Machine-learning estimates, not calculations

Crystal & Functional & Remark & Work of separation [J/m²] \\
\hline
YSi$_2$(001) [I4$_1$/amd]/VFeSb(110) [F$\bar{4}$3m] & ML-r²SCAN+rVV10 & this method failed a lab check: work of separation & 2.87 \\
Cmcm NbB(001) on I-42d CuGaSe2(110) & ML-r²SCAN+rVV10 & this method failed a lab check: work of separation & 1.97 \\
Hf$_5$Si$_3$(10$\bar{1}$0) [P6$_3$/mcm]/HfSi(001) [Pnma] & ML-r²SCAN+rVV10 & - & 3.36 \\
anatase-type TiO$_2$(001)/Pt$_3$Sn(111) interface & ML-r²SCAN+rVV10 & this method failed a lab check: a work of adhesion's change between two substrates & 0.89 \\
NiAl(110) on LaAlO3(10−14) (rhombohedral perovskite structure) & ML-r²SCAN+rVV10 & this method failed a lab check: a work of adhesion's change between two substrates & 1.57 \\
Ta(110) [Im$\bar{3}$m]/NiSi$_2$(111) [Fm$\bar{3}$m] & ML-r²SCAN+rVV10 & - & 3.89 \\
HfC(110)/Hf(0001) interface & ML-r²SCAN+rVV10 & this method has passed no lab check, and failed one on pairs that react & 4.74 \\
B-terminated ScB$_2$(11$\bar{2}$1)/Fe(110) interface & ML-r²SCAN+rVV10 & this method has passed no lab check, and failed one on pairs that react & 4.66 \\
La(0001) [P6$_3$/mmc]/AgAlS$_2$(101) [I$\bar{4}$2d] & ML-r²SCAN+rVV10 & this method failed a lab check: work of separation & 2 \\
In(110) [I4/mmm]/RhSi(111) [P2$_1$3] & ML-r²SCAN+rVV10 & - & 2.58 \\
MnBi(10$\bar{1}$0) [P6$_3$/mmc]/AlSb(100) [F$\bar{4}$3m] & ML-r²SCAN+rVV10 & this method failed a lab check: work of separation & 1.16 \\
Cu(111) on Ta-ended Ta2B(001) (CuAl2 structure) & ML-r²SCAN+rVV10 & this method has passed no lab check, and failed one on pairs that react & 4.12 \\
Mo$_2$N(001) [I4$_1$/amd]/PbTe(100) [Fm$\bar{3}$m] & ML-r²SCAN+rVV10 & this method failed a lab check: work of separation & 1.25 \\
TaRu(101) [P4/mmm]/SrPd$_5$(10$\bar{1}$0) [P6/mmm] & ML-r²SCAN+rVV10 & - & 4.41 \\
ZnS(110) [F$\bar{4}$3m]/HfS$_2$(0001) [P$\bar{3}$m1] & ML-r²SCAN+rVV10 & - & 0.21 \\
Ta$_2$Si(112)/Li(110) interface & ML-r²SCAN+rVV10 & this method has passed no lab check, and failed one on pairs that react & 2.12 \\
Ir$_2$Si(001) [Pnma]/VH$_2$(111) [Fm$\bar{3}$m] & ML-r²SCAN+rVV10 & - & 2.75 \\
R-3m Ba3As2O8(01-12) on P-62m SrP(10-10) & ML-r²SCAN+rVV10 & - & 1.2 \\
P63/mmc Ti2InN(0001) on I4/mcm CuAl2(110) & ML-r²SCAN+rVV10 & - & 3.63 \\
ThN(100) [Fm$\bar{3}$m]/InF$_3$(10$\bar{1}$4) [R$\bar{3}$c] & ML-r²SCAN+rVV10 & this method failed a lab check: work of separation & 4.02 \\
AuSn(10$\bar{1}$0) [P6$_3$/mmc]/Ru(10$\bar{1}$0) [P6$_3$/mmc] & ML-r²SCAN+rVV10 & - & 3.06 \\
Pnma TiB(101) on Imm2 Cu2GeTe3(101) & ML-r²SCAN+rVV10 & - & 3.14 \\
Pnnm NiSb2(010) on I-4 Ni3P(110) & ML-r²SCAN+rVV10 & - & 1.68 \\
NbSe$_2$(0001) [P6$_3$/mmc]/B$_6$As(01$\bar{1}$2) [R$\bar{3}$m] & ML-r²SCAN+rVV10 & this method failed a lab check: work of separation & 1.26 \\